| Formula | Symmetry | Functional | Remark | Result |
|---|---|---|---|---|
| monoclinic MnAlO(PO₄) | P2₁/c | ML-r2SCAN+U | without LO-TO splitting | ω_max(Γ) 1181 cm⁻¹ |
| melt-quenched amorphous zinc indium hafnium silicon oxide (In/(Zn+In+Hf+Si) = 0.3, Hf/(Zn+In+Hf+Si) = 0.19, Si/(Zn+In+Hf+Si) = 0.14) | - | ML-r2SCAN+rVV10 | a learned potential made the glass | energy of formation ΔE_f -2.34 eV atom⁻¹ |
| hexagonal LaTaSiSnGe₂ | P-6m2 | ML-DFT-r2SCAN | - | rigidity modulus 44.7 GPa |
| In(101) on Pd-ended PdCoO2(0001) (delafossite structure) | - | ML-r2SCAN+rVV10 | this method failed a lab check | ideal work of separation 3.70 J/m2 |